Estimates only: a machine-learned model predicted what each named method would give, and no value below is a calculation or measurement. Some random noise has been added.

The ML-HSE06 hybrid DFT data give the binding energy (positive if they attract) (between neutral defects) for a hydrogen substitutional on oxygen adjacent to an antimony substitutional on zinc (HO–SbZn) in monoclinic IGZO (P2/m, ordered mixed crystal) as about 1.89 eV.
For a system consisting of Ca-site Re paired with F-site Se in cubic CaF2, the ML-HSE06 hybrid DFT binding energy of the complex (neutral defects, energy cost of separating the pair) is 6.0 eV.
In the case of a complex of substitutional Cr on the Ge site and substitutional Cd on the Ge site (CrGe–CdGe) in rutile GeO$_{2}$ (No. 136), the complex binding energy (> 0 is attractive) for neutral pair from neutral constituents from ML-HSE06 hybrid DFT is 1.7 eV.
Note on the complex formed by an interstitial vanadium atom and an interstitial C atom in zircon (O4SiZr): association energy (energy cost of separating the pair) for neutral defects with ML-HSE06 hybrid DFT is 4.21 eV.
Note on a Fe_i-Sc_i pair in zinc-blende BAs: binding energy (positive if they attract) (between neutral defects) with ML-HSE06 hybrid DFT is 1.31 eV.
